Neural-network predictions for materials that may not exist.

Ag2 Al10 Cl16 F24 Rb3 [C2/m]; ML-r2SCAN meta-GGA; electron density-of-states effective mass: 7.9 m_e